Calculated results with some random noise added

monoclinic gallium(III) oxide, substitutional hafnium impurity at the gallium site complexed with a substitutional carbon impurity at the oxygen site by approximate HSE06 (remark: the host may rearrange around C_O–Hf_Ga(+2)) => association energy (isolated defects minus complex) for (C_O–Hf_Ga) (q = +2) from C_O (q = +1) + Hf_Ga (q = +1) -0.1 eV
m-zirconium dioxide, substitutional niobium impurity at the zirconium site complexed with a substitutional carbon impurity at the oxygen site by approximate HSE06 => association energy (isolated defects minus complex) for (C_O–Nb_Zr) (q = +3) from C_O (q = +2) + Nb_Zr (q = +1) 0.58 eV
α-aluminum oxide, substitutional zirconium impurity at the aluminum site complexed with a substitutional carbon impurity at the aluminum site by approximate HSE06 (remark: C_Al–Zr_Al(0) has rearranged away from the named sites) => association energy (isolated defects minus complex) for neutral defects 3.5 eV
HZO (space group Pc, no. 7), substitutional yttrium impurity at the zirconium site complexed with a substitutional scandium impurity at the hafnium site, ordered mixed crystal by approximate HSE06 => association energy (isolated defects minus complex) for EF = Ev + Eg/2 -0.09 eV